Estimated by a model fitted to DFT

Im-3m V(110) on Pnma GdGaO3(100) | surrogate r2SCAN+rVV10 (remark: this method failed a lab check: work of separation) | work of separation: 3.14 J/m2
orthorhombic BaPd(010) grown on tetragonal InGaSb2(001) [zincblende (100)] | surrogate r2SCAN+rVV10 (remark: this method failed a lab check: work of separation) | work of separation: 1.58 J/m2
hexagonal Tl(0001) grown on trigonal La2O2Se(0001) | surrogate r2SCAN+rVV10 (remark: this method failed a lab check: work of separation) | work of separation: 0.48 J/m2
orthorhombic Ca3VN3(001) grown on tetragonal CuAlSe2(110) | surrogate r2SCAN+rVV10 | work of separation: 1.17 J/m2